Neural-network predictions (not first-principles results)

With ML-DFT (r2SCAN), we obtain for YGaO3 (yttrium gallium oxide) (Pnma, orthorhombic) (temp. 300 K) a phonon thermal conductivity of the isotopically pure crystal of 7.0 W m-1 K-1.
With ML-r2SCAN+rVV10, we obtain for As2Ba2OZn2 (P2_1, monoclinic) (temp. 300 K) a phonon thermal conductivity of the isotopically pure crystal of 2.43 W m-1 K-1.
Calculations on AcCaCsSc2Te6 (P-1, triclinic) (temp. 300 K) with ML-r2SCAN+rVV10 yield a phonon thermal conductivity of the isotopically pure crystal of 1.03 W m-1 K-1.
With ML-DFT (r2SCAN), we obtain for CuPtSbSe3 (P2_12_12_1, orthorhombic) (temperature: 300) a directionally averaged lattice thermal conductivity κl at 300 K for a monoisotopic composition (Peierls–Boltzmann equation, r2SCAN) of 2.31 W m-1 K-1.
Calculations on CoIrLi2Ta2Zn2 (I-42d, tetragonal) (temperature: 300) with ML-DFT (r2SCAN) yield a directionally averaged lattice thermal conductivity κl at 300 K for a monoisotopic composition (Peierls–Boltzmann equation, r2SCAN) of 9.6 W m-1 K-1.
Calculations on Zn3(PO4)2 (Cmce) with ML-DFT (r2SCAN) yield a directionally averaged lattice thermal conductivity κl at 300 K for a monoisotopic composition (Peierls–Boltzmann equation, r2SCAN) of 2.07 W m-1 K-1.
Calculations on SrNiO2 (strontium nickel oxide) (Pmmn, orthorhombic) (temp. 300 K) with ML-r2SCAN+U yield a phonon thermal conductivity of the isotopically pure crystal of 8.9 W m-1 K-1.
Calculations on RbTlGa2Te3 (C2/m) (temperature: 300) with ML-r2SCAN+rVV10 yield a directionally averaged lattice thermal conductivity κl at 300 K for a monoisotopic composition (Peierls–Boltzmann equation, r2SCAN) of 0.46 W m-1 K-1.
Calculations on B4CCl6O (R3m, rhombohedral) (temp. 300 K) with ML-DFT (r2SCAN) yield a phonon thermal conductivity of the isotopically pure crystal of 3.8 W m-1 K-1.
With ML-DFT (r2SCAN), we obtain for Sr3(AsO4)2 (R-3m) (at 300 K) a phonon thermal conductivity of the isotopically pure crystal of 1.40 W m-1 K-1.
Calculations on As2KO7Sc (P2_1/c, monoclinic) (temp. 300 K) with ML-DFT (r2SCAN) yield a phonon thermal conductivity of the isotopically pure crystal of 1.13 W m-1 K-1.
Calculations on S4Se2W3 (P-3m1, trigonal) (temperature: 300) with ML-r2SCAN+D4 yield a directionally averaged lattice thermal conductivity κl at 300 K for a monoisotopic composition (Peierls–Boltzmann equation, r2SCAN) of 104 W m-1 K-1.
Calculations on Cu3GeO9Si2 (Pmma, orthorhombic) (temp. 300 K) with ML-r2SCAN+U yield a phonon thermal conductivity of the isotopically pure crystal of 5.7 W m-1 K-1.
Calculations on BaMg3F8 (barium magnesium fluoride) (Pm-3m, cubic) (temp. 300 K) with ML-DFT (r2SCAN) yield a phonon thermal conductivity of the isotopically pure crystal of 3.4 W m-1 K-1.
Calculations on Be2GeS4 (Pnma, orthorhombic) with ML-DFT (r2SCAN) yield a directionally averaged lattice thermal conductivity κl at 300 K for a monoisotopic composition (Peierls–Boltzmann equation, r2SCAN) of 16.1 W m-1 K-1.
With ML-DFT (r2SCAN), we obtain for As4CdGa4O (Cm, monoclinic) (temperature: 300) a directionally averaged lattice thermal conductivity κl at 300 K for a monoisotopic composition (Peierls–Boltzmann equation, r2SCAN) of 8.9 W m-1 K-1.
Calculations on MgO4SiZn (I2_12_12_1, orthorhombic) (temperature: 300) with ML-DFT (r2SCAN) yield a directionally averaged lattice thermal conductivity κl at 300 K for a monoisotopic composition (Peierls–Boltzmann equation, r2SCAN) of 14.0 W m-1 K-1.
Calculations on Rb4Sc2Si2Te13 (P-1, triclinic) with ML-DFT (r2SCAN) yield a directionally averaged lattice thermal conductivity κl at 300 K for a monoisotopic composition (Peierls–Boltzmann equation, r2SCAN) of 0.33 W m-1 K-1.
With ML-r2SCAN+rVV10, we obtain for SiGe2Te3Se12 (P-1) a directionally averaged lattice thermal conductivity κl at 300 K for a monoisotopic composition (Peierls–Boltzmann equation, r2SCAN) of 0.61 W m-1 K-1.
Calculations on As6BaHf4O24 (R-3, rhombohedral) with ML-DFT (r2SCAN) yield a directionally averaged lattice thermal conductivity κl at 300 K for a monoisotopic composition (Peierls–Boltzmann equation, r2SCAN) of 0.98 W m-1 K-1.
Calculations on Ba2FeCrO5 (barium iron chromium oxide) (P6_3/mmc, hexagonal) (temp. 300 K) with ML-r2SCAN+U yield a phonon thermal conductivity of the isotopically pure crystal of 5.1 W m-1 K-1.
With ML-DFT (r2SCAN), we obtain for K2PbIn2O6 (Cmcm) (at 300 K) a phonon thermal conductivity of the isotopically pure crystal of 5.1 W m-1 K-1.
Calculations on O28Si8WY7 (P1, triclinic) (temp. 300 K) with ML-DFT (r2SCAN) yield a phonon thermal conductivity of the isotopically pure crystal of 4.5 W m-1 K-1.
With ML-r2SCAN+U, we obtain for CoHo2Mn2O14S2 (P-1, triclinic) (temp. 300 K) a phonon thermal conductivity of the isotopically pure crystal of 2.41 W m-1 K-1.
With ML-DFT (r2SCAN), we obtain for Ge3Li2O13Sr6 (Cm, monoclinic) a directionally averaged lattice thermal conductivity κl at 300 K for a monoisotopic composition (Peierls–Boltzmann equation, r2SCAN) of 1.05 W m-1 K-1.
With ML-DFT (r2SCAN), we obtain for CoSnNbO6 (cobalt tin niobium oxide) (P4_2nm, tetragonal) a directionally averaged lattice thermal conductivity κl at 300 K for a monoisotopic composition (Peierls–Boltzmann equation, r2SCAN) of 13.9 W m-1 K-1.
Calculations on PS4Sm (P6_3cm, hexagonal) with ML-DFT (r2SCAN) yield a directionally averaged lattice thermal conductivity κl at 300 K for a monoisotopic composition (Peierls–Boltzmann equation, r2SCAN) of 1.73 W m-1 K-1.
With ML-r2SCAN+U, we obtain for cobalt dibromide (CoBr2) (I4/m, tetragonal) (temp. 300 K) a phonon thermal conductivity of the isotopically pure crystal of 1.79 W m-1 K-1.
With ML-r2SCAN+rVV10, we obtain for AlAs2Hg2RbSe7 (I222, orthorhombic) a directionally averaged lattice thermal conductivity κl at 300 K for a monoisotopic composition (Peierls–Boltzmann equation, r2SCAN) of 0.38 W m-1 K-1.
With ML-DFT (r2SCAN), we obtain for N4P2Sn (P1, triclinic) a directionally averaged lattice thermal conductivity κl at 300 K for a monoisotopic composition (Peierls–Boltzmann equation, r2SCAN) of 9.1 W m-1 K-1.
Calculations on La2MoO6 (lanthanum molybdenum oxide) (Ccce, orthorhombic) with ML-DFT (r2SCAN) yield a directionally averaged lattice thermal conductivity κl at 300 K for a monoisotopic composition (Peierls–Boltzmann equation, r2SCAN) of 2.23 W m-1 K-1.
With ML-r2SCAN+rVV10, we obtain for strontium imide (SrNH) (Pnma, orthorhombic) a directionally averaged lattice thermal conductivity κl at 300 K for a monoisotopic composition (Peierls–Boltzmann equation, r2SCAN) of 3.7 W m-1 K-1.